{"formula": "CsCl-type ThTe(110) on top of cubic PbTiO3(100)", "xc": "ML-r2SCAN+rVV10 with HSE06 band edges", "remark": "this method failed a lab check", "Schottky barrier to the valence band [eV]": 2.63}
{"formula": "P6/mmm TaB2(10-11) on Fm-3m CdO(100), fit 2", "xc": "ML-r2SCAN+rVV10 with HSE06 band edges", "remark": "this method failed a lab check", "Schottky barrier to the valence band [eV]": 2.01}
{"formula": "rhombohedral PdCoO2(01-12) on top of cubic CaO(100)", "xc": "ML-r2SCAN+rVV10 with HSE06 band edges", "remark": "this method failed a lab check", "Schottky barrier to the valence band [eV]": 1.63}
{"formula": "tetragonal VNi3(101) on top of monoclinic ZnWO4(010)", "xc": "ML-r2SCAN+rVV10 with HSE06 band edges", "remark": "this method failed a lab check", "Schottky barrier to the valence band [eV]": 4.02}
{"formula": "hexagonal Ta4AlC3(0001) on top of cubic InAs(110), coincidence cell 2", "xc": "ML-r2SCAN+rVV10 with HSE06 band edges", "remark": "this method failed a lab check", "Schottky barrier to the valence band [eV]": 0.86}
{"formula": "tetragonal Zr3Te(110) on top of monoclinic SrBi2O4(100)", "xc": "ML-r2SCAN+rVV10 with HSE06 band edges", "remark": "this method failed a lab check", "Schottky barrier to the valence band [eV]": 3.24}
{"formula": "B2 HoRh(110) on top of cubic ZnS(100)", "xc": "ML-r2SCAN+rVV10 with HSE06 band edges", "remark": "this method failed a lab check; 4f levels left out", "Schottky barrier to the valence band [eV]": 2.13}
{"formula": "P63/mmc La(0001) on I4/mmm Ba2PbO4(001)", "xc": "ML-r2SCAN+rVV10 with HSE06 band edges", "remark": "this method failed a lab check", "Schottky barrier to the valence band [eV]": 2.77}
{"formula": "L10 MnPt(001) on top of rhombohedral CaSnF6(01-12)", "xc": "ML-r2SCAN+rVV10 with HSE06 band edges", "remark": "this method failed a lab check", "Schottky barrier to the valence band [eV]": 7.01}
{"formula": "body-centered tetragonal In(101) on top of zircon-type TaBO4(100)", "xc": "ML-r2SCAN+rVV10 with HSE06 band edges", "remark": "this method failed a lab check", "Schottky barrier to the valence band [eV]": 4.51}
{"formula": "C49 ZrSi2(010) on top of tetragonal InGaP2(112) [zincblende (110)], coincidence cell 3", "xc": "ML-r2SCAN+rVV10 with HSE06 band edges", "remark": "this method failed a lab check", "Schottky barrier to the valence band [eV]": 0.83}
{"formula": "fcc Cu(100) on top of rhombohedral Ca2PI(0001)", "xc": "ML-r2SCAN+rVV10 with HSE06 band edges", "remark": "this method failed a lab check", "Schottky barrier to the valence band [eV]": 1.29}